Machine-learning estimates, not calculations

At the ML-predicted r2SCAN+rVV10 level, hexagonal V2AlC(0001) on tetragonal Ta2Se(001) shows a work of interfacial separation of 2.18 J/m^2.

At the ML-predicted r2SCAN+rVV10 level, cubic NbC(100) on fcc Rh(110) shows a work of interfacial separation of 3.54 J/m^2.

According to ML-predicted r2SCAN+rVV10, tetragonal Bi2OS2(001) on cubic TiCoSb(100) has a work of interfacial separation of 2.1 J/m^2.

At the ML-predicted r2SCAN+rVV10 level, MAX-phase Ti2AlN(0001) on cubic GaSb(111)B (remark: this method failed a lab check: work of separation) shows a work of interfacial separation of 3.62 J/m^2.

According to ML-predicted r2SCAN+rVV10, monoclinic MoO2(010) on TiSi2(001) [Fddd] has a work of interfacial separation of 2.31 J/m^2.

According to ML-predicted r2SCAN+rVV10, Pt(111) on MoSi2(001) (molybdenum disilicide structure) (remark: this method has passed no lab check, and failed one on pairs that react) has a work of separation (WoS) of 4.86 J/m^2.

According to ML-predicted r2SCAN+rVV10, tetragonal ZrH2(101) on rhombohedral BaNiF6(11-20) (remark: this method failed a lab check: work of separation) has a work of interfacial separation of 3.7 J/m^2.

According to ML-predicted r2SCAN+rVV10, monoclinic Nb6C5(021) on cubic Ge(110) (remark: this method failed a lab check: work of separation) has a work of interfacial separation of 2.15 J/m^2.